compound	symmetry	theory	result
Ba₃BeO₄	R3̄c	ML-r2SCAN	hole effective mass along [001] 1.8 m_e
PbIrZrTeS2	P21	ML-HSE06	estimated band gap in the presence of spin-orbit coupling 0.0 eV